Surrogate-model predictions.

rhombohedral Be3In3OsO6 (R-3) by ML-r²SCAN -> magnetic moment 0.000 μ_B/atom
orthorhombic GdY7Al8Se8O48 (Pbca) by ML-r²SCAN+U -> magnetic moment 0.071 μ_B/atom
trigonal KHgZn2(BO3)2F (P-31c) by ML-r²SCAN -> magnetic moment 0.000 μ_B/atom
triclinic FeCd6 (P-1) by ML-r²SCAN -> magnetic moment 0.002 μ_B/atom